Surrogate-model predictions

compound  theory  work of separation W_sep [J/m²]
YH2(111) covered by Ni(100)  ML-r2SCAN+rVV10  2.7
Cu(110) covered by FeNi3(100)  ML-r2SCAN+rVV10  4.1